| formula | space group | case | functional | remark | result |
|---|---|---|---|---|---|
| tricalcium borate | Pnnm | Cd interstitial (Cd$_{i}$) | an ML model of the study of a defect (r2SCAN, against HSE06's band edges) | further charges may be stable | defect's formation energy in mid-gap, under the growth that favours it 3.12 eV |
| Al2SiO5 | Pnma | Sr on Al's site, in the growth that favours it most | ML-r2SCAN with HSE06 band edges | further charges may be stable | formation energy with Fermi level in mid gap 3.16 eV |
| Zn$_{10}$Cd$_{3}$Re$_{4}$Pt$_{3}$N$_{22}$ | P6$_{3}$/mmc | Mn-on-Pt substitution (Mn$_{Pt}$), in the growth that favours it most | ML-r2SCAN with HSE06 band edges | further charges may be stable | formation energy with Fermi level in mid gap 0.47 eV |
| BiCuTe$_{2}$ | Pnma | Bi monovacancy (V$_{Bi}$), in the growth that favours it most | ML-r2SCAN+rVV10 with HSE06 band edges | further charges may be stable | formation energy with Fermi level in mid gap 0.76 eV |